Crystal, Method, Remark, ΔEf [eV per atom]
amorphous Si58Ge21Sr21 oxide, ML-r²SCAN+rVV10, a learned potential made the glass, -2.79
non-crystalline Zn0.43Hf0.3Al0.27O1.44, ML-r²SCAN+rVV10, a learned potential made the glass, -2.80
a-Fe0.38B0.35Co0.27, ML-r2SCAN meta-GGA, a learned potential made the glass, -0.05
non-crystalline Co0.45Ru0.33N0.22, ML-r2SCAN meta-GGA, a learned potential made the glass, 0.27